Surrogate-model predictions

When the hexagonal LiO(0001)/tetragonal BiOBr(001) interface is calculated with surrogate r2SCAN+rVV10, the work per unit area to separate the interface into two free surfaces is 0.4 J/m^2. When Pm-3n Nb3Sn(111) on C2/m In2Si2O7(110) is calculated with surrogate r2SCAN+rVV10 (remark: this method failed a lab check: work of separation), the work per unit area to separate the interface into two free surfaces is 2.3 J/m^2. When the trigonal La2O2S(0001)/trigonal Hf2N2S(01-11) interface is calculated with surrogate r2SCAN+rVV10, the work per unit area to separate the interface into two free surfaces is 1.3 J/m^2. When orthorhombic perovskite-structured LaGaO3(010) covered by Cu3Au(111) is calculated with surrogate r2SCAN+rVV10 (remark: this method failed a lab check: a work of adhesion's change between two substrates), the reversible work per unit area to separate the interface into two free surfaces is 1.7 J/m^2. We ran surrogate r2SCAN+rVV10 on Pmmn Cu3Ge(100) on Pnma NiGe(001) and found that its work per unit area to separate the interface into two free surfaces is 2.3 J/m^2. When the cubic YZn(100)/tetragonal AgYTe2(100) interface is calculated with surrogate r2SCAN+rVV10 (remark: this method failed a lab check: work of separation), the work per unit area to separate the interface into two free surfaces is 1.8 J/m^2. When the rhombohedral CuAlO2(11-20)/orthorhombic NiFe2O4(100) [spinel (110)] interface is calculated with surrogate r2SCAN+rVV10, the work per unit area to separate the interface into two free surfaces is 1.6 J/m^2. We ran surrogate r2SCAN+rVV10 on the tetragonal CuAu(001)/orthorhombic Ni3B(010) interface and found that its work per unit area to separate the interface into two free surfaces is 4.2 J/m^2.